Predictions of a model fitted to DFT for known or invented materials (not calculations).

According to ML-HSE06, a Sr interstitial in SrSc2S4 in Pnma (remark: further charges may be stable) has an E(+1/0) - E_VBM of 2.4 eV.
According to ML-r2SCAN+U, Mn2Al6VO12 in Cc has a hole effective mass mp* of 19 mₑ.
According to ML-r2SCAN+rVV10 with HSE06 band edges, Pt (111) on a sinoite-structured Si2N2O (110) substrate has a φBn of 4.7 eV.
At the ML-r2SCAN level, Sm2O2Se in P-3m1 (at 300 K) shows an isotopically pure lattice thermal conductivity of 15 W m⁻¹ K⁻¹.